Estimates, from a fitted model

# ML-estimated heat conductivity [W/(m K)]; ML-estimated mean atomic volume [Å³]; ML-estimated elastic modulus E [GPa]; ML-estimated melting temperature [kelvin]; ML-estimated Debye temperature Θ_D [K]
Ag1.98Cu0.02GeS3 (Cmc21) | 0.251 22.1 42.5 954 215
Sr7P3F5 | 2.22 23.2 81 1688 330
CsGdO8W2 | 2.52 14.64 88 1521 282
RbLu(WO4)2 | 2.71 13.30 98 1543 292
KLaZr2O6 | 3.05 14.18 202 2473 524
Mg2Co0.06Mn0.94P2O8 | 2.56 12.45 101 1444 527
Ba4SeS3 | 3.48 33.2 64 2178 231
LaGdO3 | 2.12 15.52 165 2516 384
Zr5Fe0.98Ru0.02Sb3 | 6.5 20.8 167 2014 313
LiTlI2 | 0.369 34.2 18.8 676 114
NdAgSe2 | 0.92 25.1 63 1459 210
Zn0.95Be0.05S | 8.9 19.45 91 1787 352
Li3DyP2 (P-3m1) | 3.46 16.41 117 1678 455
NbS8Ti4 (C2/m) | 2.25 17.91 116 1721 404
Sr4SmFe3O10 | 3.00 13.84 140 1861 416
Na3Sr3Si2Se3F11 | 1.25 16.64 61 1066 318